compound & space group & method & estimated energy gap [eV] \\
\hline
Ti3Co4In & P4/mmm & ML-r2SCAN meta-GGA & 0.00 \\
YTa3O9 & P21/m, no. 11 & ML-r2SCAN meta-GGA & 3.83 \\
Ca2CuZrS5 & Cmc21, no. 36 & ML-r²SCAN+rVV10 & 0.00 \\
Ca2VCl6 & C2/m, no. 12 & ML-r²SCAN+U+rVV10 & 3.31 \\